Estimates, from a fitted model

# ML-estimated bulk modulus B [GPa]; ML-estimated highest optical phonon frequency [cm⁻¹]; ML-estimated volume per atom [Å³]
CrNbAlC | 168 640 12.72
Cu₀.₃₆₈H₀.₀₉₂VO₂ | 169 930 10.20
Nb3Si2 | 197 470 15.84
SrYbGe₄N₇ | 148 900 12.85
Nb₂Se₂O₉ | 42.6 960 14.10
O₃Mn₂Nb₄ | 192 530 13.02
Sr₄Zn₃O₇ | 106 600 14.31
SbIr4 | 258 210 15.62
Sm2BaAl2O7 | 157 730 12.22
TbPd₄In₀.₉₂Ga₀.₀₈ | 137 240 17.28
GeSrS₃ | 38.0 440 24.5
Al₀.₆Ga₀.₄PO₄ | 33.6 1200 13.07
cubic CaSc₄Ni (F-43m, #216) | 54 250 24.1
KInCr₄O₈ | 165 710 11.35
CaZn(RuO₃)₂ | 179 670 11.08
Cr₂GeO₄ | 133 720 11.15